# Estimates from a network trained on simulations for real and hypothetical materials (not calculations)

We ran ML-r²SCAN+rVV10 on amorphous As17Sn14Se69 (remark: a learned potential made the glass) and found that its Young's modulus E is 16 GPa.